Neither calculated nor measured, every value below is a machine-learned model's estimate of what the named method would find. Some random noise has been added.

For the relaxed work of separation of RuAl(110) on rock salt-type NaCl(110) with 13.7 atoms of S per square nanometre trapped beneath the film (remark: not checked against measurements), ML-r2SCAN yields 0.2 J/m².
In this work, the work of separation (relaxed, with the impurity staying on whichever surface gives the lower energy) for ZrSiO4(101) (zircon structure) coated with Sn(100), with O at 11.9 atoms per nm² at the boundary (remark: this method failed a lab check: a work of adhesion's change between two substrates) at the ML-r2SCAN+rVV10 level is about 1.1 J/m².
Going by ML-r2SCAN, the relaxed work of separation (impurity left on the energetically preferred surface) for the W(110)/Si-ended Ti3SiC2(0001) (312 MAX structure) junction incorporating 9.9 atoms/nm² of S (remark: not checked against measurements) should be about 0.02 J/m².
Entry for rhombohedral MoB2-type MoB2(01-12) coated with Ir(111), with N at 0.36 monolayer coverage at the boundary (remark: not checked against measurements): ML-r2SCAN relaxed work of separation (impurity left on the energetically preferred surface) = 2.08 J/m².
The table lists the ML-r2SCAN relaxed interfacial work of separation for an interface holding F at 0.42 monolayer coverage between Co(0001) and WSi2(001) (molybdenum disilicide structure) (remark: not checked against measurements) as about 1.4 J/m².
For reference, the ML-r2SCAN+rVV10 relaxed work of separation for the interface between La(111) and B-ended aluminium diboride-type ZrB2(0001) containing Cl at 0.43 monolayer coverage (remark: this method has passed no lab check, and failed one on pairs that react) is about 4.0 J/m².
We report the ML-r2SCAN work of separation (relaxed, with the impurity staying on whichever surface gives the lower energy) for an interface holding F at a coverage of 2/3 ML between Sc(0001) and VB(111) (CrB structure) (remark: not checked against measurements) as about 2.6 J/m².
Applied to a layer of Ag(111) on a substrate of W-ended WC(0001) (tungsten carbide structure) with B at 0.29 monolayer coverage sandwiched between them (remark: not checked against measurements), ML-r2SCAN gives the work of separation (relaxed, with the impurity staying on whichever surface gives the lower energy) as 2.7 J/m².
Checked the ML-r2SCAN relaxed work of separation (impurity left on the energetically preferred surface) for the Mo(110)/Sr-ended orthorhombic perovskite-type SrZrO3(101) interface after the addition of 10.4 atoms/nm² of Cr (remark: not checked against measurements) and got about 1.64 J/m2.
Method: ML-r2SCAN+rVV10; property: relaxed interfacial work of separation; structure: the interface between Pt(111) and CuAl2-type Ni2B(101) containing F at a dose of 4.2e14 cm^-2 (remark: this method has passed no lab check, and failed one on pairs that react); value: 2.2 J/m2.
The value we adopt for the ML-r2SCAN relaxed work of separation (impurity left on the energetically preferred surface) of TiN(001) on α-cristobalite-type SiO2(001) with 1.3e15 atoms/cm² of Al where the two meet (remark: not checked against measurements) is about 1.58 J/m².
ML-r2SCAN work of separation (relaxed, with the impurity staying on whichever surface gives the lower energy) for the Rh(111)/zabuyelite-type Li2CO3(001) interface after the addition of 9.7 atoms of O per square nanometre (remark: not checked against measurements): about 0.3 J/m².
With exchange and correlation described by ML-r2SCAN, the film-substrate work of separation (including relaxation, with the impurity remaining on the surface where it is more stable) for the Co(0001)/Sn-ended orthorhombic perovskite-type SrSnO3(010) boundary decorated with P at a coverage of 1/2 ML (remark: not checked against measurements) is 0.8 J/m².
Evaluating the relaxed work of separation (cost per unit area of detaching the film, with the impurity on the more favourable face) for the Ni(001)-on-tetragonal zirconia-type ZrO2(101) interface carrying S at 0.60 monolayer coverage (remark: this method failed a lab check: a work of adhesion's change between two substrates) with ML-r2SCAN+rVV10 gives 0.5 J/m².
Our ML-r2SCAN+rVV10 estimate of the relaxed work of adhesion for Al3Sc(111)/MgF2(110) (rutile structure) with 2.5e14 O atoms per square centimetre between film and substrate (remark: this method failed a lab check: a work of adhesion's change between two substrates) is 0.73 J/m2.
The ML-r2SCAN value of the relaxed separation work (lower of the values for leaving the impurity on the film or on the substrate) for the Ag(111)/NiGe(111) (MnP structure) interface after the addition of H at 1/3 monolayer coverage (remark: not checked against measurements) is 1.1 J/m².
Method: ML-r2SCAN+rVV10; property: relaxed work of separation (impurity left on the energetically preferred surface); structure: In(101) on Hf-ended SrHfO3(101) (orthorhombic perovskite structure) with B at a dose of 6.0e14 cm^-2 between them (remark: this method failed a lab check: a work of adhesion's change between two substrates); value: 1.1 J/m².
